Rough figures, taken from calculations and perturbed at random.

With exchange and correlation described by approximate hybrid DFT (HSE06), the binding energy Eb for neutral pair from neutral constituents (positive if bound) for a defect pair of a Sn-site vacancy and a K-for-Sn substitution in alpha-SnO (No. 129) is -0.06 eV.
If approximate hybrid DFT (HSE06) is used for a defect pair of a Na-for-Sr substitution and a F-for-O substitution in antiferrodistortive SrTiO3 (remark: sensitive to the host's soft mode; the perfect host can distort, which the reference lacks), the resulting binding energy Eb for neutral pair from neutral constituents (positive if bound) is about 3.6 eV.
Turning to a defect pair of a Sn-for-Ga substitution and a Si-for-Ga substitution in InGaZnO4 (No. 10, ordered alloy structure), the approximate hybrid DFT (HSE06) binding energy Eb for neutral pair from neutral constituents (positive if bound) amounts to about -0.16 eV.
Turning to a defect pair of a La-for-Sr substitution and an Al-for-Ti substitution in tetragonal SrTiO3 (No. 140) (remark: sensitive to the host's soft mode; the perfect host can distort, which the reference lacks), the approximate hybrid DFT (HSE06) binding energy Eb for neutral pair from neutral constituents (positive if bound) amounts to 3.0 eV.
This section concerns a defect pair of a Ga-site vacancy and a W-for-In substitution in InGaZnO4 (No. 10, ordered alloy structure) (remark: W_In–v_Ga(0) can rearrange into a lower defect; W_In–v_Ga can rearrange into a lower defect; the host may rearrange around v_Ga(0); v_Ga can rearrange into a lower defect), whose binding energy Eb for neutral pair from neutral constituents (positive if bound) in approximate hybrid DFT (HSE06) is about 5.62 eV.
Note that the approximate hybrid DFT (HSE06) binding energy Eb for neutral pair from neutral constituents (positive if bound) for a defect pair of an O-site vacancy and a Ga-for-Zr substitution in monoclinic ZrO2 is about 3.81 eV.
For a defect pair of a Sc-for-Mg substitution and a Sc-for-Mg substitution in MgO, the binding energy Eb for neutral pair from neutral constituents (positive if bound) at the approximate hybrid DFT (HSE06) level of theory is 0.9 eV.
For a system consisting of Ga on Sb's site next to a vacancy of Sb in zinc-blende GaSb (F-43m) (remark: Ga_Sb–v_Sb(0) may not be converged; Ga_Sb–v_Sb can rearrange into a lower defect; Ga_Sb(0) may not be converged; v_Sb can rearrange into a lower defect), the approximate hybrid DFT (HSE06) binding energy Eb for neutral pair from neutral constituents (positive if bound) is about 1.01 eV.
Note on Al on Zr's site next to Ga on Hf's site in HfZrO4 (Pc, an ordered alloy) (remark: the host may rearrange around Al_Zr–Ga_Hf(0)): binding energy Eb for neutral pair from neutral constituents (positive if bound) with approximate hybrid DFT (HSE06) is 0.69 eV.
Our approximate hybrid DFT (HSE06) estimate of the binding energy Eb for neutral pair from neutral constituents (positive if bound) for a defect pair of an In-for-Ga substitution and a Ge-for-Ga substitution in monoclinic Ga2O3 is about 0.29 eV.
The short answer is that the approximate hybrid DFT (HSE06) binding energy Eb for neutral pair from neutral constituents (positive if bound) for Ta on Mo's site next to interstitial H in 2H-MoS2 (P63/mmc) is about 2.0 eV.
The approximate hybrid DFT (HSE06) prediction for the binding energy Eb for neutral pair from neutral constituents (positive if bound) of a defect pair of a native O interstitial and a Zr-for-La substitution in hexagonal La2O3 (remark: a level of Zr_La(0) may be missing) is about 2.5 eV.
Here the binding energy Eb for neutral pair from neutral constituents (positive if bound) for a defect pair of a Ga-for-Al substitution and a Be-for-Al substitution in AlN is given by approximate hybrid DFT (HSE06) as -0.04 eV.
Next is a defect pair of a H interstitial and a Li-for-Zn substitution in InGaZnO4 (No. 10, ordered alloy structure), where approximate hybrid DFT (HSE06) puts the binding energy Eb for neutral pair from neutral constituents (positive if bound) at about 3.2 eV.
